Machine-learning estimates, not calculations

With surrogate r2SCAN+rVV10, we obtain for Ni2Ge(100) on a Zr2Se(100) substrate a work of separation of 2.1 J/m². Calculations on R-3m Bi(01-12) on Pnnm FeP2(010) with surrogate r2SCAN+rVV10 (remark: this method failed a lab check: work of separation) yield a work of separation of 1.15 J/m². With surrogate r2SCAN+rVV10, we obtain for the TiN(001)/LaInO3(010) interface (remark: this method failed a lab check: a work of adhesion's change between two substrates) a work of separation of 2.54 J/m². With surrogate r2SCAN+rVV10, we obtain for GaF3(10-14) on an InGaAs2(112) [zincblende (110)] substrate a work of separation of 0.81 J/m². With surrogate r2SCAN+rVV10, we obtain for Sn(110) on a TiAl3(101) substrate a work of separation of 2.26 J/m². Calculations on P42/mnm ZnF2(100) on Pbam Bi2Al4O9(010) with surrogate r2SCAN+rVV10 yield a work of separation of 0.44 J/m². With surrogate r2SCAN+rVV10, we obtain for Li3Sb(100) on a Si(111) substrate a work of separation of 1.81 J/m². Calculations on CaSb2O6(10-12) on a ferroelectric orthorhombic HfO2(100) substrate with surrogate r2SCAN+rVV10 yield a work of separation of 2.11 J/m². Calculations on Rh(100) on a LuRh2(111) substrate with surrogate r2SCAN+rVV10 yield a work of separation of 4.71 J/m². With surrogate r2SCAN+rVV10, we obtain for the Au(111)/RhSi(110) interface (remark: this method has passed no lab check, and failed one on pairs that react) a work of separation of 2.5 J/m². Calculations on Pt3Sn(111) on Al2O3(11−20) (corundum structure) with surrogate r2SCAN+rVV10 (remark: this method failed a lab check: a work of adhesion's change between two substrates) yield a work of separation of 0.91 J/m². Calculations on RuAl(111) on a δ-NbN(100) substrate with surrogate r2SCAN+rVV10 yield a work of separation of 3.5 J/m².